# Machine-learning estimates for possibly hypothetical materials (not simulated directly)

Ce3U4FePt2 (R3m) was studied in ML-r²SCAN, where its formation energy per atom equals -0.3 eV per atom.